Throughout this document, values are a machine-learned model's estimates of what the named functional would produce, not calculations or measurements. Some random noise has been added.

The ML-estimated HSE06 data give the complex binding energy (sum of the two neutral formation energies minus that of the neutral pair) for SiGe with one C atom in place of a host Ge atom sitting right next to a single Co interstitial as 0.5 eV.
This section concerns a pair of adjacent defects in germanium comprising substitutional Ag on the Ge site and Pt on the Ge sublattice, whose neutral binding energy (referenced to the two isolated neutral defects, positive if pairing is favoured) in ML-estimated HSE06 is 0.1 eV.
Using ML-estimated HSE06, we find that the neutral-interstitial binding energy for the vacancy-dopant cluster Sb3V in Si (Fd-3m) with the O_i defect attached is 1.2 eV.
Turning to Sr substituting for Si directly beside one Al atom in place of a host Ge atom in SiGe (F-43m), the ML-estimated HSE06 binding energy (neutral pair relative to its separate neutral parts, positive if bound) amounts to 1.10 eV.
Evaluating the pair binding energy for Pt on the Ge sublattice and the Fe_i defect in adjacent positions in the SiGe (F-43m) lattice (remark: all defects neutral) with ML-estimated HSE06 gives 1.27 eV.
